Estimated by a model fitted to DFT

estimated DFT-HSE06 gives the S$_{\mathrm{Si}}$–Ge$_{\mathrm{Si}}$ pair in 4H-silicon carbide an E$_{bind}$ for E$_{F}$ at the VBM (positive = bound) of 0 eV. estimated DFT-HSE06 predicts that the Sn$_{\mathrm{Zr}}$–Na$_{\mathrm{Zr}}$ pair in monoclinic zirconia [P2$_{1}$/c] has an E$_{bind}$ for E$_{F}$ at the CBM (positive = bound) of -0.8 eV. ML-DFT-HSE06 predicts that the K$_{\mathrm{Sn}}$–Be$_{\mathrm{Sn}}$ pair in α-tin monoxide has an E$_{bind}$ for Be$_{\mathrm{Sn}}^{×}$ + K$_{\mathrm{Sn}}$′ + h⁺ ⇌ (Be$_{\mathrm{Sn}}$-K$_{\mathrm{Sn}}$)$^{×}$ (positive = bound) of 0.83 eV. estimated DFT-HSE06 gives the Cl$_{\mathrm{N}}$–Cl$_{\mathrm{N}}$ pair in wurtzite gallium nitride an E$_{bind}$ for neutral defects (positive = bound) of 0.19 eV.